Learned estimates of DFT results for possibly hypothetical materials (not simulated directly).

BaGa2Se4 (Cccm), (023) surface, from the bulk band edges by ML-HSE → ionization potential 6.18 eV
Zr$_5$Si$_3$(0001) (P6$_3$/mcm) on a LaCuOSe(102) (P4/nmm) substrate by ML-r2SCAN+rVV10 with HSE06 band edges (remark: this method failed a lab check) → electron Schottky barrier 1.06 eV
CaAg on α-Ga2O3(11-20) by ML-r2SCAN with HSE06 band edges (remark: this method failed a lab check) → electron Schottky barrier 0.36 eV
tetragonal LaMoAs$_2$Pd (P4/nmm), (112) surface plane by ML-r²SCAN → workfunction 3.95 eV
tetragonal Sc$_4$Co$_3$Ga$_{16}$ (P4/mmm) by ML-r²SCAN → modulus of rigidity (G) 66 GPa
a-Zr$_{0.6}$Si$_{0.35}$Ti$_{0.05}$O$_2$ by ML-r2SCAN with HSE06's shift (remark: a learned potential made the glass; this method failed a lab check) → estimated E$_{Tauc}$ 4.91 eV
amorphous Sn67Zn14Si10Ge9 oxide by ML-r²SCAN (remark: a learned potential made the glass) → dielectric constant κ (static) 13.1
a-Ge$_{0.27}$Si$_{0.08}$As$_{0.09}$Sb$_{0.51}$S$_{0.05}$ by ML-r2SCAN+D3 (remark: a learned potential made the glass) → E$_{form}$ 0.02 eV atom⁻¹
rhombohedral K$_2$Ca(SO$_4$)$_2$ (R$\bar{3}$m) by ML-r²SCAN → hole effective mass 5.3 mₑ
triclinic AlGa$_3$Sn (P$\bar{1}$) by ML-HSE → estimated bandgap energy 0.00 eV
Li2SbF5 (Cm), F vacancy by ML-DD-RSH-CAM (remark: further charges may be stable) → (0/-1) charge transition level above the VBM 6.60 eV
hexagonal Hf$_3$N$_2$Te (P6$_3$/mmc) by ML-r2SCAN+rVV10 → estimated bandgap energy 0.00 eV